Surrogate-model predictions

crystal  space group  case  theory  remark  result
monoclinic HfO2  P21/c  complex of a single Li atom replacing Hf and S at a site normally held by O at nearest-neighbour separation  ML-predicted HSE06  shallow levels aren't counted  (+1/-1) level measured from the valence band maximum 2.61 eV
sinoite (Si2N2O)  -  C on N's site next to S on O's site  surrogate HSE06  shallow levels aren't counted  transition level above valence band (0/-1) 2.72 eV